{"formula": "monoclinic LiCoBeSiS4", "sg": "P2_1", "xc": "ML-DFT (r2SCAN)", "bulk modulus [GPa]": 66}
{"formula": "monoclinic LaPtNbO6", "sg": "Pc", "case": "(230) slab", "xc": "ML-r2SCAN+U", "ionization potential [eV]": 5.83}
{"formula": "monoclinic Cs2Mg3GeAs4", "sg": "P2_1/c", "xc": "ML-DFT (r2SCAN)", "electronic permittivity by r2SCAN": 6.88}
{"formula": "Hg0.3125Cd0.3125Mg0.375Se/AlAs0.9375P0.0625 on InP(001)", "xc": "ML-HSE06 with spin–orbit coupling", "remark": "this method failed a lab check", "hole barrier from the first layer into the second [eV]": -0.48}
{"formula": "NiAl(110) on Y2SiO5(001) (X2 oxyorthosilicate structure)", "xc": "ML-r2SCAN+rVV10", "remark": "this method failed a lab check", "work of separation [J/m²]": 1.10}
{"formula": "trigonal FeIn35N36", "sg": "P3m1", "xc": "ML-hybrid DFT (HSE06)", "predicted band gap [eV]": 0.89}
{"formula": "Bi3Hf on amorphous HfO2 with 2 O/nm² between them", "xc": "ML-DFT (r2SCAN)", "remark": "a learned potential made the glass; this method failed a lab check", "effective work function [eV]": 4.00}
{"formula": "monoclinic Ge2P2Se6", "sg": "Pc", "case": "selenium-site vacancy (V_Se), under the most favorable growth conditions for the defect", "xc": "ML-r2SCAN with HSE06 band edges", "remark": "further charges may be stable", "formation energy with Fermi level in mid gap [eV]": 0.72}
{"formula": "orthorhombic Nb2B3(010)/tetragonal Cu2ZnSnS4(100) Schottky contact", "xc": "ML-r2SCAN+rVV10 with HSE06 band edges", "remark": "this method failed a lab check", "electron barrier [eV]": 0.54}
{"formula": "monoclinic Ba3PtSn3", "sg": "C2/m", "xc": "ML-DFT (r2SCAN)", "energy of formation [eV per atom]": -0.82}
{"formula": "hexagonal Co2InC", "sg": "P6_3/mmc", "case": "(10-10) slab", "xc": "ML-DFT (PBEsol)", "surface energy [J/m²]": 1.53}
{"formula": "triclinic BaRaSr2Hg2W2O12", "sg": "P1", "case": "(1-10) slab, from the bulk band edges", "xc": "ML-hybrid DFT (HSE06)", "ionization potential [eV]": 5.98}
{"formula": "amorphous Lu0.5Ta0.5O1.45N0.36 on GaN", "xc": "ML-r2SCAN with hybrid band edges", "remark": "a learned potential made the glass; this method failed a lab check", "electron barrier [eV]": 1.09}
{"formula": "tetragonal Mg2(SO4)S", "sg": "I4_1/amd", "xc": "ML-r2SCAN, quasi-harmonic to first order", "mean linear thermal expansion at 300 K by r2SCAN [10⁻⁶/K]": 13.4}
{"formula": "Ba4YBi2TaO12", "sg": "P2/m", "xc": "ML-r2SCAN+U", "energy of formation [eV per atom]": -2.77}
{"formula": "triclinic Si12H14I2N2O8", "sg": "P-1", "xc": "ML-r2SCAN+rVV10", "hole mass [m_e]": 3.12}